Approximate values from a learned model for known or invented materials

Ta2Ni9Ag (P4/mmm, no. 123), (102) face
functional: ML-DFT-r2SCAN
specific surface energy: 2.44 J m⁻²

Mg14NiZn (P-6m2), (0001) surface
functional: ML-DFT-r2SCAN
specific surface energy: 0.66 J m⁻²

Y2Fe2Si2C (C2/m, no. 12), (100) face
functional: ML-DFT-r2SCAN
specific surface energy: 2.02 J m⁻²

YFe2 (Fd-3m, no. 227), (100) face
functional: ML-DFT-r2SCAN
specific surface energy: 1.51 J m⁻²

Si2BAs (I-42d), (001) surface
functional: ML-DFT-r2SCAN
specific surface energy: 1.59 J m⁻²

CdGeSbP (Cc), (010) surface
functional: ML-r2SCAN+rVV10
specific surface energy: 0.69 J m⁻²

ErRh2B2C (I4/mmm, no. 139), (103) face
functional: ML-DFT-PBEsol
specific surface energy: 2.01 J m⁻²

FeMn4Se8 (C2/m, no. 12), (20-1) face
functional: ML-DFT-r2SCAN
specific surface energy: 0.24 J m⁻²

Ac2LaSmTe2O4 (Pmmn, no. 59), (001) face
functional: ML-r2SCAN+U
specific surface energy: 0.71 J m⁻²

InNi6Sb4 (P-6m2, no. 187), (20-21) face
functional: ML-DFT-r2SCAN
specific surface energy: 0.81 J m⁻²

Sr5Pd6W6 (Im-3m, no. 229), (100) face
functional: ML-DFT-r2SCAN
specific surface energy: 0.89 J m⁻²

Ti2B (Pnma), (102) surface
functional: ML-DFT-r2SCAN
specific surface energy: 2.52 J m⁻²

Zn15AuGe16Pt8P24 (P1, no. 1), (1-11) face
functional: ML-DFT-r2SCAN
specific surface energy: 0.95 J m⁻²

KIn2F7 (Immm, no. 71), (101) face
functional: ML-r2SCAN+rVV10
specific surface energy: 0.56 J m⁻²

ZrCr2CP (Cmcm, no. 63), (021) face
functional: ML-DFT-r2SCAN
specific surface energy: 2.15 J m⁻²

NdYb3S6 (P21/m, no. 11), (10-2) face
functional: ML-r2SCAN+rVV10
specific surface energy: 0.81 J m⁻²

MgGaNiF7 (P21, no. 4), (001) face
functional: ML-DFT-r2SCAN
specific surface energy: 0.73 J m⁻²

RbTbTe2 (R-3m, no. 166), (10-14) face
functional: ML-r2SCAN+rVV10
specific surface energy: 0.38 J m⁻²

Ho2Ni3Si5 (Ibam, no. 72), (010) face
functional: ML-DFT-r2SCAN
specific surface energy: 1.55 J m⁻²

Ta3TiC (Cmcm), (110) surface
functional: ML-DFT-r2SCAN
specific surface energy: 2.80 J m⁻²

Y2Pt3Si (Pmc21, no. 26), (100) face
functional: ML-DFT-r2SCAN
specific surface energy: 1.47 J m⁻²

CeMnGa (P4/nmm, no. 129), (101) face
functional: ML-DFT-r2SCAN
specific surface energy: 1.30 J m⁻²

GeNb (Cmmm, no. 65), (201) face
functional: ML-DFT-PBEsol
specific surface energy: 1.50 J m⁻²

ε-TaN (P-62m, no. 189), (21-30) face
functional: ML-DFT-r2SCAN
specific surface energy: 3.07 J m⁻²